Surrogate-model predictions

ZrSiS(001) (P4/nmm) on top of Cu₃TaSe₄(100) (P-43m) was studied in ML-estimated r²SCAN+rVV10 (remark: this method failed a lab check: work of separation), where its work of separation W_sep equals 0.5 J m-2. CuAl(001) (C2/m) on top of SrAg₅(0001) (P6/mmm) was studied in ML-estimated r²SCAN+rVV10, where its work of separation W_sep equals 2.2 J m-2. YPt₃(100) (Pm-3m) on top of In(101) (I4/mmm) was studied in ML-estimated r²SCAN+rVV10, where its work of separation W_sep equals 3.3 J m-2. Fm-3m ThGe(100) on P4/mmm NbRu(110) was studied in ML-estimated r²SCAN+rVV10, where its work of separation W_sep equals 3.3 J m-2.